{"formula": "KAg2YCl6", "sg": "R3", "xc": "ML-r²SCAN+D4", "enthalpy of formation [eV/atom]": -1.79}
{"formula": "SrNiF6 (11-20) [R-3m]/strontium oxide (100) [Fm-3m]", "xc": "ML-r²SCAN+rVV10", "remark": "this method failed a lab check", "interface separation energy [J/m2]": 0.98}
{"formula": "Be13Si2P6", "sg": "I-43m", "xc": "ML-r²SCANh", "predicted energy gap [eV]": 1.11}
{"formula": "Hg0.5625Zn0.1875Mg0.25Te/Hg0.6875Cd0.3125Te heterostructure (substrate: Zn0.4375Cd0.5625Te(110))", "xc": "ML-HSE06+SOC", "remark": "this method failed a lab check", "VBO (Hg0.5625Zn0.1875Mg0.25Te − Hg0.6875Cd0.3125Te) [eV]": -0.29}